ZrIr2 on CdZnTe2(001) was studied in ML-r2SCAN with HSE06 band edges (remark: this method failed a lab check), where its electron barrier equals 0.77 eV. Within ML-r2SCAN with HSE06 band edges, the Zr₂Ni/O-terminated diamond(110) interface (remark: this method failed a lab check) is found to have an electron barrier of 3.25 eV. the Nb₃Ga/InAlAs₂(001) interface was studied in ML-r2SCAN with HSE06 band edges (remark: this method failed a lab check), where its electron barrier equals 0.54 eV. Within ML-r2SCAN with HSE06 band edges, V3Pd on SiGe(110) (remark: this method failed a lab check) is found to have an electron barrier of 0.63 eV. the Mg/GaN(0001) interface was studied in ML-r2SCAN with HSE06 band edges (remark: this method failed a lab check), where its electron barrier equals 0.75 eV. Within ML-r2SCAN with HSE06 band edges, the TiPt₈/Ge(110) interface (remark: this method failed a lab check) is found to have an electron barrier of 0.63 eV. the TiTe/SiGe(100) interface was studied in ML-r2SCAN with HSE06 band edges (remark: this method failed a lab check), where its electron barrier equals 0.58 eV. Within ML-r2SCAN with HSE06 band edges, the HfIr₃/CdS(0001̄) interface (remark: this method failed a lab check) is found to have an electron barrier of 0.43 eV. RhPb2 on Si(001), with segregated P was studied in ML-r2SCAN with HSE06 band edges (remark: this method failed a lab check), where its electron barrier equals 0.49 eV. Within ML-r2SCAN with HSE06 band edges, the Au₃Cu/Ge(110) interface (remark: this method failed a lab check) is found to have an electron barrier of 0.64 eV. Within ML-r2SCAN with HSE06 band edges, the Zr₅Pb₃/AlAs(110) interface (remark: this method failed a lab check) is found to have an electron barrier of 0.63 eV. Within ML-r2SCAN with HSE06 band edges, TaB2 on Si(111), with segregated Se (remark: this method failed a lab check) is found to have an electron barrier of 0.35 eV. Within ML-r2SCAN with HSE06 band edges, TiIr3 on SiGe(001) (remark: this method failed a lab check) is found to have an electron barrier of 0.69 eV. Within ML-r2SCAN with HSE06 band edges, the Ti₃Pt₅/AlGaN₂(0001̄) interface (remark: this method failed a lab check) is found to have an electron barrier of 2.01 eV. the Fe₂As/GaN(0001̄) interface was studied in ML-r2SCAN with HSE06 band edges (remark: this method failed a lab check), where its electron barrier equals 1.23 eV. Within ML-r2SCAN with HSE06 band edges, the TaB₂/AlN(0001̄) interface (remark: this method failed a lab check) is found to have an electron barrier of 2.46 eV. the Pd₅In₃/c-BN(001) interface was studied in ML-r2SCAN with HSE06 band edges (remark: this method failed a lab check), where its electron barrier equals 3.38 eV. the ScIn₃/GaSb(100) interface was studied in ML-r2SCAN with HSE06 band edges (remark: this method failed a lab check), where its electron barrier equals 0.10 eV. the NiAl/ZnO(0001) interface was studied in ML-r2SCAN with HSE06 band edges (remark: this method failed a lab check), where its electron barrier equals -0.78 eV. Within ML-r2SCAN with HSE06 band edges, VPt on In2AsP(001) (remark: this method failed a lab check) is found to have an electron barrier of 0.05 eV. Within ML-r2SCAN with HSE06 band edges, the RuGa/ZnO(0001) interface (remark: this method failed a lab check) is found to have an electron barrier of -0.18 eV. the Cr/Si(111) interface, with La segregated at the interface was studied in ML-r2SCAN with HSE06 band edges (remark: this method failed a lab check), where its electron barrier equals 0.29 eV. the LaS/InP(100) interface was studied in ML-r2SCAN with HSE06 band edges (remark: this method failed a lab check), where its electron barrier equals 0.32 eV. the RhSb/InAs(100) interface was studied in ML-r2SCAN with HSE06 band edges (remark: this method failed a lab check), where its electron barrier equals -0.32 eV.